Rough figures, taken from calculations and perturbed at random.

According to approximate r²SCAN, the 3D migration barrier for diffusion of interstitial Mg in diamond-cubic Ge (Fd-3m, q = +2) equals 0.8 eV.
The approximate r²SCAN result for the 3D migration barrier of diffusion of interstitial P in zinc-blende GaAs (F-43m, q = -1) is 0.7 eV.
Result for diffusion of interstitial Co in fluorite-type CaF<sub>2</sub> (Fm-3m, q = +2, unpaired electrons: 3) (remark: By the program's test, r2SCAN's top is a crossing of two electronic states, and not a smooth saddle), approximate r²SCAN level, 3D migration barrier: about 2.92 eV.
When P migration by the interstitial mechanism in La2O3 (P-3m1, hexagonal, charge -1) is treated with approximate r²SCAN, the migration energy barrier E<sub>m</sub> parallel to the (0 0 1) plane is about 1.1 eV.
With the approximate r²SCAN functional, the migration energy barrier E<sub>m</sub> parallel to the (0 0 1) plane for diffusion of interstitial Ca in wurtzite ZnO (P6<sub>3</sub>mc, q = +2) (remark: In r2SCAN a form with the displaced host atom further from the guest, or the host further rearranged, lies up to 0.3 eV below the lowest compact form) works out to about 0.37 eV.
Approximate HSE predicts the energy barrier for migration along [1 -1 -1] for diffusion of interstitial S in rhombohedral LiTaO<sub>3</sub> (R3c, q = -2) (remark: In r2SCAN a form with the displaced host atom further from the guest, or the host further rearranged, lies up to 0.3 eV below the lowest compact form; The lowest form's or the saddle's largest moves, in the smaller cell and then in HSE06, add up to over 0.8 Å, so HSE06's value is less sure) to be 0.4 eV.
This section concerns diffusion of interstitial Ar in rutile SnO<sub>2</sub> (P4<sub>2</sub>/mnm, q = 0), whose energy barrier for migration along [0 0 1] in approximate HSE is 0.11 eV.
Estimated 3D migration barrier for diffusion of interstitial Be in bixbyite In<sub>2</sub>O<sub>3</sub> (Ia-3, q = +2) (approximate HSE): 1.72 eV.
The approximate HSE result for the migration energy barrier E<sub>m</sub> parallel to the (0 0 1) plane of Hf migration by the interstitial mechanism in GaN (P63mc, wurtzite, charge +2) (remark: In r2SCAN a form with the displaced host atom further from the guest, or the host further rearranged, lies up to 0.1 eV below the lowest compact form) is 2.5 eV.
For the 3D migration barrier of Ag migration by the vacancy mechanism in Ni (Fm-3m, fcc, on Ni's site, paired with a vacancy of Ni), approximate r²SCAN yields 1.3 eV.
